Q: What does ML-r2SCAN+rVV10 give for CdGeBiP (space group R3m)?
A: The shear elastic modulus is 15.6 GPa.